compound  method  remark  W_sep [J m-2]
Zr(0001) on InTaO4(010) (wolframite structure)  ML-r²SCAN+rVV10  this method failed a lab check  3.35
WC-terminated W2C(110) (ζ-Fe2N type)/Rh(111) interface  ML-r²SCAN+rVV10  this method failed a lab check  4.89
YF3(001) (β-YF3 type)/In(101) interface  ML-r²SCAN+rVV10  this method failed a lab check  0.44
Ga(010) on MgSiN2(010) (β-NaFeO2 structure)  ML-r²SCAN+rVV10  this method failed a lab check  1.49